Output of a DFT surrogate for known or invented materials.

ML-r²SCAN+U+rVV10 gives CrPbRbCl6 (P312) a vibrational free energy (100 K) of 21 meV/atom.

ML-DFT (r2SCAN) gives CdHf (P4/nmm) a vibrational free energy (100 K) of 11 meV/atom.

ML-DFT (r2SCAN) predicts that K2RuH6 (Fm-3m) has a vibrational free energy (100 K) of 141 meV/atom.

ML-DFT (r2SCAN) gives La3MgCrS7 (Cmce) a vibrational free energy (100 K) of 33 meV/atom.